Compound  Space group  System  Theory  Remark  Result
AgC2Se2O6F6(110)  #2  from the bulk band edges  ML-r2SCAN+rVV10  -  ionization potential 7.68 eV
largely disordered SrZr deposited on HfO2, with 2 O/nm² at the interface  -  -  ML-r2SCAN  a learned potential made the glass; this method failed a lab check  effective metal work function 3.31 eV
Ba8Si4N4O21(011)  #31  -  ML-r2SCAN  -  surface formation energy 0.64 J/m²
Al4C2SeS  #82  -  ML-HSE06  -  electronic part of the relative permittivity (ε_el) 6.23